Machine-learning estimates, not calculations

We ran ML-HSE06 hybrid DFT on C on O's site next to Mg on Ge's site in alpha-quartz GeO2 [P3121] (remark: shallow levels aren't counted) and found that its (+2/+3) triple donor level below the conduction band is 3.7 eV.
When Si on W's site next to interstitial Ni in 2H-WS2 [P63/mmc] is calculated with estimated HSE06 hybrid DFT (remark: shallow levels aren't counted), the (-1/0) acceptor level above the valence band is 0.56 eV.
We ran estimated HSE06 hybrid DFT on the selenium-carbon pair (Se_N–C_i) in sinoite (disilicon dinitride oxide) and found that its pairing energy for neutral defects (positive means attraction) is 2.6 eV.
We ran surrogate HSE06 hybrid DFT on W_i migration in zinc-blende ZnTe [F-43m, #216] (4+ charge state) and found that its migration barrier is 1.58 eV.
We ran ML-estimated r2SCAN meta-GGA on P_i migration in 3C-silicon carbide [F-43m, #216] (2+ charge state) and found that its migration barrier is 2.16 eV.
We ran ML-predicted HSE06 hybrid DFT on the niobium-fluorine pair (Nb_In–F_i) in cubic indium(III) oxide (remark: shallow levels aren't counted) and found that its (+1/+2) double donor level above the valence band is 0.3 eV.
We ran ML-estimated HSE06 hybrid DFT on the lithium-copper pair (Li_Ga–Cu_i) in α-gallium nitride and found that its pairing energy for Fermi energy at the valence band edge (positive means attraction) is 2.25 eV.
We ran ML-estimated HSE06 hybrid DFT on the hydrogen-potassium pair (H_Si–K_Ge) in zinc-blende SiGe (an ordered alloy) and found that its pairing energy for (H_Si-K_Ge)^+1 formed from H_Si^-1 + K_Ge^+1 + h⁺ (positive means attraction) is 2.68 eV.